{"compound": "crystalline Zr3Os on HfO2, with 2 O/nm² at the interface", "method": "ML-r²SCAN", "remark": "a learned potential made the glass", "work of adhesion Wad for rigid separation [J m-2]": 3.9}
{"compound": "crystalline RuIr on Al2O3, with 2 O/nm² at the interface", "method": "ML-r²SCAN", "remark": "a learned potential made the glass", "work of adhesion Wad for rigid separation [J m-2]": 1.4}